A fitted model's guesses for real and hypothetical materials (not first-principles results)

[ML-DFT-HSE06] N6Th2TiZn3 (space group C2/m): electronic permittivity = 7.52